Estimates for ideal, clean interfaces

body-centered cubic Na(100)/cubic YZn(111)
functional: ML-estimated r2SCAN+rVV10
work of separation: 1.11 J/m²

body-centered cubic W(111)/rhombohedral Bi4Se3(0001)
functional: ML-estimated r2SCAN+rVV10
work of separation: 2.31 J/m²

cubic Mg2Ge(111)/monoclinic In6S7(001)
functional: ML-estimated r2SCAN+rVV10
work of separation: 0.59 J/m²

BeO(11−20) with a Ru(0001) overlayer
functional: ML-estimated r2SCAN+rVV10
remark: this method failed a lab check: a work of adhesion's change between two substrates
work of separation: 1.08 J/m²

tetragonal Hf2Ge(101)/hexagonal Ti(0001)
functional: ML-estimated r2SCAN+rVV10
work of separation: 3.78 J/m²

orthorhombic ZrSi(010)/trigonal Ti2O(0001)
functional: ML-estimated r2SCAN+rVV10
work of separation: 4.39 J/m²

cubic TmMg(100)/tetragonal Ta2B(101)
functional: ML-estimated r2SCAN+rVV10
work of separation: 3.45 J/m²

oP10-CrB4(001)/hexagonal ZnO(10-10)
functional: ML-estimated r2SCAN+rVV10
remark: this method failed a lab check: work of separation
work of separation: 2.16 J/m²